# Estimates from a network trained on simulations for materials that may not exist

Calculations on ScPd2Au8 (C2/m) with ML-r²SCAN yield a mean interband ε2 from 800 to 2500 nm of 40.

Calculations on TiPtAuAl (F$\bar{4}$3m, cubic) with ML-r²SCAN yield a mean interband ε2 from 800 to 2500 nm of 29.

Calculations on MgPt$_{3}$Al$_{2}$ (P$\bar{3}$m1, trigonal) with ML-r²SCAN yield a mean interband ε2 from 800 to 2500 nm of 18.

With ML-r²SCAN, we obtain for YRh$_{2}$P$_{2}$ (I4/mmm, tetragonal) a mean interband ε2 from 800 to 2500 nm of 31.

With ML-r²SCAN, we obtain for Hf$_{3}$VRu$_{4}$ (P4/mmm, tetragonal) a mean interband ε2 from 800 to 2500 nm of 33.

Calculations on Mg$_{4}$V$_{3}$Ga$_{3}$PdPt (R$\bar{3}$m, rhombohedral) with ML-r²SCAN yield a mean interband ε2 from 800 to 2500 nm of 33.

With ML-r²SCAN, we obtain for TmMo$_{6}$O$_{8}$ (Pm$\bar{3}$, cubic) a mean interband ε2 from 800 to 2500 nm of 6.

Calculations on VMo11 (Immm) with ML-r²SCAN yield a mean interband ε2 from 800 to 2500 nm of 26.

With ML-r²SCAN, we obtain for Sc$_{2}$Ag$_{2}$C (R$\bar{3}$m, rhombohedral) a mean interband ε2 from 800 to 2500 nm of 32.

Calculations on Nd$_{2}$Mo$_{3}$Ge$_{4}$ (P2$_{1}$/c, monoclinic) with ML-r²SCAN yield a mean interband ε2 from 800 to 2500 nm of 34.

Calculations on Sc4Pt2Ge (R-3m) with ML-r²SCAN yield a mean interband ε2 from 800 to 2500 nm of 34.

Calculations on BaBiSe (I4/mmm, tetragonal) with ML-r²SCAN yield a mean interband ε2 from 800 to 2500 nm of 4.